Surrogate-model predictions

With ML-r2SCAN+rVV10, we obtain for P6/mmm LaCu2(0001) on Pm-3n Nb3Pt(111) a work of separation of 4.1 J/m2.
Calculations on hexagonal MoTe₂ (0001) on antifluorite Na₂Te (111) with ML-r2SCAN+rVV10 yield a work of separation of 0.2 J/m2.
With ML-r2SCAN+rVV10, we obtain for Pm-3m ScAl3(100) on P63/mmc Hf(10-11) a work of separation of 3.7 J/m2.
With ML-r2SCAN+rVV10, we obtain for tetragonal Cr₅B₃ (112) on post-perovskite CaPtO₃ (010) (remark: this method failed a lab check: work of separation) a work of separation of 5 J/m2.
Calculations on wurtz-stannite Cu₂ZnSiS₄ (010) on orthorhombic CuSbS₂ (001) with ML-r2SCAN+rVV10 yield a work of separation of 0.8 J/m2.
With ML-r2SCAN+rVV10, we obtain for P4/mbm YB4(001) on I-42m Cu2ZnSiTe4(110) (remark: this method failed a lab check: work of separation) a work of separation of 1.9 J/m2.
With ML-r2SCAN+rVV10, we obtain for I4/mmm In(101) on Pm-3m LaPd3(111) a work of separation of 2.1 J/m2.
Calculations on Pbcn W2C(101) on P63/mmc Os(0001) with ML-r2SCAN+rVV10 yield a work of separation of 5 J/m2.
With ML-r2SCAN+rVV10, we obtain for hexagonal Pm (0001) on β-BeO₂H₂ (001) (remark: this method failed a lab check: work of separation) a work of separation of 0.9 J/m2.
With ML-r2SCAN+rVV10, we obtain for Fm-3m Pt(110) on P63mc CuI(0001)B (remark: this method failed a lab check: work of separation) a work of separation of 1.4 J/m2.
Calculations on spinel MgIn₂S₄ (100) on rock-salt KH (100) with ML-r2SCAN+rVV10 yield a work of separation of 0.4 J/m2.
With ML-r2SCAN+rVV10, we obtain for tetragonal Ti₅Te₄ (110) on FeB-type ZrGe (001) a work of separation of 1.3 J/m2.
Calculations on orthorhombic BaPd (010) on orthorhombic BaCu₂Se₂ (101) with ML-r2SCAN+rVV10 (remark: this method failed a lab check: work of separation) yield a work of separation of 1 J/m2.
With ML-r2SCAN+rVV10, we obtain for cubic TiRu (110) on rock-salt InTe (100) a work of separation of 2.2 J/m2.
With ML-r2SCAN+rVV10, we obtain for hexagonal ZrB₂ (112̄0) on rhombohedral Y₂C (101̄4) a work of separation of 2.9 J/m2.
Calculations on Pm-3m RuAl(111) on P63/mmc SrCuAs(11-20) with ML-r2SCAN+rVV10 (remark: this method failed a lab check: work of separation) yield a work of separation of 2.9 J/m2.
With ML-r2SCAN+rVV10, we obtain for P63mc GaN(10-10) on P4/mbm KAlF4(001) a work of separation of 0.3 J/m2.
With ML-r2SCAN+rVV10, we obtain for orthorhombic Ag₂SO₄ (001) on orthorhombic InI (010) a work of separation of 0.5 J/m2.
Calculations on cubic TaC (100) on defect chalcopyrite ZnIn₂Te₄ (001) with ML-r2SCAN+rVV10 (remark: this method failed a lab check: work of separation) yield a work of separation of 1.1 J/m2.
Calculations on tetragonal WSi₂ (001) on hexagonal Sc₂O₂S (0001) with ML-r2SCAN+rVV10 (remark: this method failed a lab check: work of separation) yield a work of separation of 1.5 J/m2.
With ML-r2SCAN+rVV10, we obtain for β-Ta₂N (101̄0) on orthorhombic AlGaN₂ (100) [wurtzite (11-20)] (remark: this method failed a lab check: work of separation) a work of separation of 3.7 J/m2.
Calculations on α-Ti₃AlC₂ (0001) on cubic YMg (111) with ML-r2SCAN+rVV10 yield a work of separation of 2.8 J/m2.
With ML-r2SCAN+rVV10, we obtain for Ibam SiSe2(010) on Pmna PdP2O6(010) a work of separation of 0.2 J/m2.
With ML-r2SCAN+rVV10, we obtain for cubic Si (100) on cubic SiGe (110) a work of separation of 2.7 J/m2.